# Output of a DFT surrogate for known or invented materials

- Ir [Fm-3m], dilute Pt solute: ML-DFT (r2SCAN) heat of solution with respect to the pure elemental solute 0.3 eV
- Fe2NiPb [F-43m], V_Fe migration, path: the easiest: ML-r2SCAN on a learned potential's paths migration barrier 0.8 eV
- johachidolite (CaAlB3O7): ML-DFT (r2SCAN) average electron effective mass 0.9 m_e
- RhTe2 on Ge(001): ML-r2SCAN with HSE06 band edges (remark: this method failed a lab check) n-type Schottky barrier height 0.6 eV
- (110) Au surface [I4/mmm]: ML-DFT (r2SCAN) vacuum work function 5.1 eV
- (100) Ge5S8 surface [F-43m]: an ML model of the study of adsorption in HSE06+D4 (starting from r2SCAN's structures) adsorption energy ΔE_N calculated with HSE06+D4 1.6 eV
- LiBeIn3(PO2)F13 [R3m]: ML-hybrid DFT (HSE06) predicted E_gap 5.3 eV
- TlNbS3 [Cmc21]: ML-r2SCAN+rVV10 predicted E_gap 0.2 eV
- AgMgF3 [Pm-3m], at 300 K: ML-r2SCAN+U isotopically pure lattice thermal conductivity 2.7 W m⁻¹ K⁻¹
- Nb12ZnAl3 [Pmmm]: ML-DFT (r2SCAN) predicted E_gap 0.0 eV
- amorphous SiO2/HfO2 stack with a layer of phosphorus oxide at a cation areal density of 3.6×10¹⁴ cm⁻²: ML-DFT (r2SCAN) (remark: a learned potential made the glass; this method failed a lab check; the HfO2 is largely crystalline) V_t shift -0.48 V
- (100) InRuSbO6 surface [P42nm], from the bulk band edges: ML-hybrid DFT (HSE06) ionization potential (IP) 7.8 eV